Estimates, from a fitted model

Table. ML-estimated Debye characteristic temperature [K].
Cs4Mn5O12, 287
Ru₀.₆₁Rh₀.₃₉, 503
AlTlAg4S4, 158
Ba3Si2P4, 279
Ca₃P₆Pd₂₀, 249
InGa₂As₃ (I4̄m2, tetragonal), 295
FeBi₂S₄, 209
RhSn₂Ga₄Pr, 262
AlCuLa, 264
Mo₂CeSi₂B, 409
H₃B₂Se₂N₂ (P1̄, triclinic), 234
Gd₂Si₃Pt, 341
LuCoGe5, 309
GeRu0.92Os0.08Tm, 294
Al3Sc0.8Hf0.2, 525
AuPtMn, 234
FeBaRbO₃, 291
Al₃Ta₂ (Fdd2, orthorhombic), 400
Fe₄La₃P₁₃, 508
NiInHo, 246
Pd₄InCa, 257
Pt₂SrSb₂, 171
Ru₂ZnBa₆O₁₂, 319
Y3HfAs5, 302
La₀.₁₄Co₄Sb₈.₁₇₆Si₃.₅₀₄, 323
SMn₆H₆, 489
W₄SmSr₃O₁₂, 418
LuSiNi, 323
CuRh₂Se₃.₇₃Te₀.₂₇, 193
MoLaGe₃, 267
Sr₃As₂Mn₆Sb₈, 224
La3Ga4Rh4, 212